Neural-network predictions for materials that may not exist

With ML-r2SCAN, we obtain for amorphous SiO2/HfO2 with an oxide layer of 75% Rb and 25% Y (remark: a learned potential made the glass; this method failed a lab check; the HfO2 is largely crystalline) a change in threshold voltage of -1.74 V.